HfMnIr4 (F-43m)
functional: ML-r²SCAN
RMS Fermi velocity: 3.13 ×10⁵ m/s

Cu2PdSr2 (C2/c)
functional: ML-r²SCAN
RMS Fermi velocity: 4.72 ×10⁵ m/s

Ag5Sr (P6/mmm)
functional: ML-r²SCAN
RMS Fermi velocity: 9.5 ×10⁵ m/s

W33Rh10V22 (I-43m)
functional: ML-r²SCAN
RMS Fermi velocity: 2.87 ×10⁵ m/s

Ni4Ta2C3P3 (C2/c)
functional: ML-r²SCAN
RMS Fermi velocity: 2.74 ×10⁵ m/s

NiVZr (Amm2)
functional: ML-r²SCAN
RMS Fermi velocity: 1.48 ×10⁵ m/s

Bi3Yb4 (I-43d)
functional: ML-r²SCAN+rVV10
RMS Fermi velocity: 0.90 ×10⁵ m/s

AlZn2La6 (Immm)
functional: ML-r²SCAN
RMS Fermi velocity: 1.92 ×10⁵ m/s

AlAg5 (P4/mmm)
functional: ML-r²SCAN
RMS Fermi velocity: 12.0 ×10⁵ m/s

LiTb6S4 (Cmcm)
functional: ML-r²SCAN
RMS Fermi velocity: 3.22 ×10⁵ m/s

Y5PdNi4 (I4/mmm)
functional: ML-r²SCAN
RMS Fermi velocity: 5.78 ×10⁵ m/s

Y3Mg2Ru (Cmmm)
functional: ML-r²SCAN
RMS Fermi velocity: 3.46 ×10⁵ m/s

Au6Mg2Ge (Fm-3m)
functional: ML-r²SCAN
RMS Fermi velocity: 10.6 ×10⁵ m/s

Zn3AuIn3 (Pma2)
functional: ML-r²SCAN
RMS Fermi velocity: 11.1 ×10⁵ m/s

Cr47C48S (P-62m)
functional: ML-r²SCAN
RMS Fermi velocity: 2.47 ×10⁵ m/s

Li15Au4 (Pm-3m)
functional: ML-r²SCAN
RMS Fermi velocity: 6.39 ×10⁵ m/s

Tc7Pt4Ca3 (P21)
functional: ML-r²SCAN
RMS Fermi velocity: 2.07 ×10⁵ m/s

La2NiAl7Ge4 (P-421m)
functional: ML-r²SCAN
RMS Fermi velocity: 4.65 ×10⁵ m/s

Pd5ThSe (I4mm)
functional: ML-r²SCAN
RMS Fermi velocity: 3.54 ×10⁵ m/s

NbMnGa5 (P4/mmm)
functional: ML-r²SCAN
RMS Fermi velocity: 4.59 ×10⁵ m/s

ScAg8 (I4/mmm)
functional: ML-r²SCAN
RMS Fermi velocity: 6.50 ×10⁵ m/s

GaIr2Cu (P4/nmm)
functional: ML-r²SCAN
RMS Fermi velocity: 4.83 ×10⁵ m/s

Ga3Sc6Th3Y10 (Pbcm)
functional: ML-r²SCAN
RMS Fermi velocity: 1.59 ×10⁵ m/s

PtPd8Ba3 (R-3m)
functional: ML-r²SCAN
RMS Fermi velocity: 2.26 ×10⁵ m/s